Estimated by a model fitted to DFT

Formula & Functional & Work of separation [J m⁻²] \\
\hline
NdZn(110) (Pm-3m)/Pd$_{7}$Se$_{2}$(10-1) (P2$_{1}$/c) junction & ML-r2SCAN+rVV10 & 3.2 \\